Estimates, from a fitted model

For each compound: ML-estimated refractive index; ML-estimated bulk modulus K [GPa]
Ho1.9Sc0.1Ge2O7: 1.87 158
LiBrO3: 1.71 30.4
RbNaSO4: 1.50 35.1
S0.9Se0.1: 2.22 10.0
N2H12SrCl4O2: 1.59 23.3
LiCuBr3(H2O)2: 1.79 19.7
NaHgH4Br3O2: 1.76 16.9
GaBr3H12O6: 1.60 18.1
P2Mn2(FeO4)3: 2.05 121
Na2BaSiO4: 1.66 71
Sr7Ti2Cd3Ge6O26: 1.83 90
monoclinic Tl2PbS2O14H12 (P21/c, #14): 1.68 24.5
ordered In0.25Ga0.75Sb: 4.01 53
Na0.95Cs0.05Br: 1.63 19.8
Eu2BN2Cl: 2.23 56
O2H8TeCl6: 1.70 11.6
Li3Ag2C5N5: 1.75 21.9
SrPrGaO4: 2.02 137
K0.9Na0.1FeS2O8: 1.69 36.8
RbSc(SiO3)2: 1.67 90
MgZn2CdTe4: 2.60 43.8
Ge2Br2O: 2.22 14.6
SrZrIr3O9: 2.26 188
CsRb2TiF6: 1.44 31.4
TmAl3Pb2O8: 1.94 73
Ba4Nd2DyAl3O13: 1.93 115
Zn2Cd(NO4)2: 1.73 48.1
GdSbO4: 1.96 147
Na3MnPLiO7: 1.69 64
Cr2CuSiNi2O8: 2.17 171
K2Pt2(TeO4)3: 2.10 91
tetragonal HgH4OF3 (P4/mmm, #123): 1.49 22.6